Neural-network predictions for possibly hypothetical materials:

| Formula | Symmetry | Method | Result |
|---|---|---|---|
| orthorhombic Zr3Cr2Si9Pt | Pmmm | ML-DFT-r2SCAN | Drude plasma energy ħΩ_p 2.29 eV |
| Ga24P4C9N8 | P-4m2 | ML-DFT-r2SCAN | Drude plasma energy ħΩ_p 1.44 eV |
| Pb4Ir3Pt | Pmma | ML-DFT-r2SCAN | Drude plasma energy ħΩ_p 3.94 eV |
| Sm4Mo4Ga3 | C2/c | ML-DFT-r2SCAN | Drude plasma energy ħΩ_p 2.03 eV |
| tetragonal Ta4ZnSi | P4/mcc | ML-DFT-r2SCAN | Drude plasma energy ħΩ_p 3.36 eV |
| rhombohedral LaNi4ZnV2 | R-3m | ML-DFT-r2SCAN | Drude plasma energy ħΩ_p 2.49 eV |
| triclinic U24In15Te15Mo16N5 | P1 | ML-r²SCAN+rVV10 | Drude plasma energy ħΩ_p 0.88 eV |
| hexagonal Sr2CoRh2 | P-62c | ML-DFT-r2SCAN | Drude plasma energy ħΩ_p 2.74 eV |
| orthorhombic Mn3V3Cu6Ru2 | Fmm2 | ML-DFT-r2SCAN | Drude plasma energy ħΩ_p 2.60 eV |
| hexagonal ordered ScTe0.25Se0.75 | P6_3/mmc | ML-r²SCAN, from the Fermi surface | mean free-carrier plasma frequency ωpl 2.65 eV |
| Pa2Sc6C7 | C2/m | ML-DFT-r2SCAN | Drude plasma energy ħΩ_p 1.38 eV |
| orthorhombic InFe4Bi6Sb18Rh3 | Cmm2 | ML-DFT-r2SCAN | Drude plasma energy ħΩ_p 1.49 eV |